Approximate values from a learned model for possibly hypothetical materials (not first-principles results)

According to ML-r2SCAN, In2Co10Ni3Pt9 (No. 59) has a single-crystal elastic constant C13 of 149 GPa.
According to ML-r2SCAN, CoGa2Cu6 (No. 189) has a single-crystal elastic constant C13 of 111 GPa.
At the ML-r2SCAN level, Sr2Pd3ZnSi4 (No. 38) shows a single-crystal elastic constant C13 of 75 GPa.
According to ML-r2SCAN, Hf2TiO6 (No. 136) has a single-crystal elastic constant C13 of 157 GPa.